Neither calculated nor measured, every value below is a machine-learned model's estimate of what the named method would find. Some random noise has been added.

Within the ML-estimated HSE06 hybrid DFT approximation, the binding energy (positive if they attract) (between neutral defects) for P substituting for O next to interstitial W in rhombohedral perovskite LaAlO$_3$ takes the value 4.94 eV.
At the ML-estimated r2SCAN meta-GGA level, the best-site segregation energy (interface minus semiconductor interior) for C at an interstitial site at the plane of contact between tantalum digermanide and silicon(110) (remark: an idealized interface) is -2.7 eV.
Entry for the Co_i defect attached to a vacancy whose nearest neighbours include one Zn in diamond-cubic Ge (Fd-3m): ML-estimated HSE06 hybrid DFT interstitial detachment energy (cost of moving the added interstitial far from the cluster, all species neutral) = 2.9 eV.
The ML-estimated HSE06 hybrid DFT data give the binding energy (positive if they attract) (between neutral defects) for a pair made of a N interstitial defect and a Na interstitial defect in monoclinic ordered Hf0.5Zr0.5O2 (Pc, monoclinic, ordered alloy) as 4.06 eV.
If ML-estimated r2SCAN meta-GGA is used for the magnesium(0001)/B-terminated magnesium diboride (0001) interface with Cl at a coverage of 0.57 ML (remark: not checked against measurements), the resulting interfacial work of separation is 2.69 J m-2.
If you need the segregation energy (dopant energy at the best interface site minus that inside the semiconductor) for the Pt<sub>2</sub>Ge/silicon(111) heterointerface hosting a single C interstitial (remark: an idealized interface), ML-estimated r2SCAN meta-GGA gives about -1.55 eV.
Within ML-estimated r2SCAN+rVV10, the relaxed film-substrate work of separation for gold(001) deposited over Mg at 0.93 monolayer coverage on α-cristobalite-type silica(101) (remark: this method failed a lab check: a work of adhesion's change between two substrates) comes to 0.8 J m-2.
The ML-estimated r2SCAN+rVV10 work of adhesion (energy per area to part the interface into relaxed surfaces, leaving the impurity where the energy is lower) for a layer of cadmium(0001) on a substrate of cobalt monosilicide (110) with N at an areal density of 4.9 nm^-2 sandwiched between them (remark: this method has passed no lab check, and failed one on pairs that react) is 1.1 J m-2.
The ML-estimated r2SCAN meta-GGA data give the best-site segregation energy for the europium/silicon(001) heterointerface hosting a single Au interstitial (remark: an idealized interface) as -7.0 eV.
